Surrogate-model predictions

formula & method & remark & work of separation [J/m^2] \\
\hline
C2/m NbAs2(001) on R-3m SrZrN2(10-14) & ML-predicted r2SCAN+rVV10 & this method failed a lab check: work of separation & 1.57 \\
P-3m1 CaZn$_2$As$_2$ (10-11) with a P2$_1$/m MoTe$_2$ (001) overlayer & ML-predicted r2SCAN+rVV10 & this method failed a lab check: work of separation & 0.36 \\
P21/m MoTe2(001) on I4/m Nb4N5(100) & ML-predicted r2SCAN+rVV10 & - & 0.89 \\
I4/mmm Bi$_2$O$_2$Se (103) with an I4/mmm Y$_2$BiO$_2$ (001) overlayer & ML-predicted r2SCAN+rVV10 & this method failed a lab check: work of separation & 2.36 \\
P2$_1$/c Pd$_7$Se$_2$ (100) with a P2$_1$/m Ta$_2$Se$_3$ (10-1) overlayer & ML-predicted r2SCAN+rVV10 & - & 1.11 \\
Bi (0001)/ReO$_3$ (110) (rhenium trioxide structure) stack & ML-predicted r2SCAN+rVV10 & this method has passed no lab check, and failed one on pairs that react & 0.4 \\
I222 Ag$_2$BaSnS$_4$ (100) with a Pnma BaCl$_2$ (001) overlayer & ML-predicted r2SCAN+rVV10 & - & 0.42 \\
P-4m2 Ga$_2$AsP (100) [zincblende (110)] with a P2$_1$/c Pd$_7$Se$_2$ (001) overlayer & ML-predicted r2SCAN+rVV10 & this method failed a lab check: work of separation & 1.73 \\
F-43m BAs (110) with a P-6m2 MoC (10-10) overlayer & ML-predicted r2SCAN+rVV10 & this method failed a lab check: work of separation & 2.73 \\
Fm-3m PtIn$_2$ (110) with a Fd-3m LaNi$_2$ (111) overlayer & ML-predicted r2SCAN+rVV10 & - & 2.31 \\
P4$_2$/mnm ZnF$_2$ (100) with an Im-3m Ta (110) overlayer & ML-predicted r2SCAN+rVV10 & this method failed a lab check: work of separation & 2.68 \\
Ir (001)/VN (001) (rock salt structure) stack & ML-predicted r2SCAN+rVV10 & this method has passed no lab check, and failed one on pairs that react & 3.21 \\
P-1 CaGe$_2$O$_5$ (100) with a Pnma HfSi (001) overlayer & ML-predicted r2SCAN+rVV10 & this method failed a lab check: work of separation & 2.27 \\
Pm-3m LaSn3(111) on R-3m Pt3Te4(0001) & ML-predicted r2SCAN+rVV10 & - & 0.98 \\
I-43d Bi$_4$Si$_3$O$_{12}$ (110) with a Fmmm Cs$_2$P$_3$ (100) overlayer & ML-predicted r2SCAN+rVV10 & - & 0.73 \\
Fd-3m LuIr$_2$ (110) with a Pm-3m Ba$_3$SnO (100) overlayer & ML-predicted r2SCAN+rVV10 & - & 2.47 \\
Fm-3m Fe3Al(100) on Cmcm CaAg(001) & ML-predicted r2SCAN+rVV10 & - & 2.01 \\
Pa-3 MgTe$_2$ (100) with a Fm-3m Cu (100) overlayer & ML-predicted r2SCAN+rVV10 & this method failed a lab check: work of separation & 1.19 \\
Mg (0001)/B-terminated HfB$_2$ (0001) (aluminium diboride structure) stack & ML-predicted r2SCAN+rVV10 & this method has passed no lab check, and failed one on pairs that react & 3.73 \\
Pmmn TaNi$_3$ (010) with a Cmcm CaAg (010) overlayer & ML-predicted r2SCAN+rVV10 & - & 2.71 \\
Fddd TiSi$_2$ (001) with a Pm-3m TbMg (111) overlayer & ML-predicted r2SCAN+rVV10 & - & 2.45 \\
Fm-3m KCl(100) on P42/mnm FeF2(101) & ML-predicted r2SCAN+rVV10 & - & 0.53 \\
Fm-3m LaS(100) on P63/mmc Re(0001) & ML-predicted r2SCAN+rVV10 & - & 2.06 \\
Fm-3m LuS (100) with a Pm-3m NbRh$_3$ (100) overlayer & ML-predicted r2SCAN+rVV10 & - & 3.27 \\
Fm-3m NiO(100) on Pnma SrHfO3(010) & ML-predicted r2SCAN+rVV10 & - & 2.31 \\
Fm-3m ZrO$_2$ (110) with a Fm-3m Al (110) overlayer & ML-predicted r2SCAN+rVV10 & this method failed a lab check: work of separation & 1.41 \\
R3m Sb$_2$TeSe$_2$ (0001) with a Fd-3m Bi$_2$Ir$_2$O$_7$ (111) overlayer & ML-predicted r2SCAN+rVV10 & this method failed a lab check: work of separation & 0.67 \\
Fm-3m ThO$_2$ (111) with a P-3m1 Ta$_2$C (0001) overlayer & ML-predicted r2SCAN+rVV10 & this method failed a lab check: work of separation & 1.71 \\
W(110) on Ti-ended CaTiO3(010) (orthorhombic perovskite structure) & ML-predicted r2SCAN+rVV10 & this method failed a lab check: a work of adhesion's change between two substrates & 2.67 \\
I4/mmm Mn$_2$Au (103) with a Pnma PdGe (101) overlayer & ML-predicted r2SCAN+rVV10 & - & 2.49 \\
Fm-3m Li$_2$S (111) with a P6$_3$/mmc Mg (10-10) overlayer & ML-predicted r2SCAN+rVV10 & this method failed a lab check: work of separation & 0.36 \\
I-42m NiSi$_3$P$_4$ (102) with a Fm-3m Au (111) overlayer & ML-predicted r2SCAN+rVV10 & this method failed a lab check: work of separation & 1.78 \\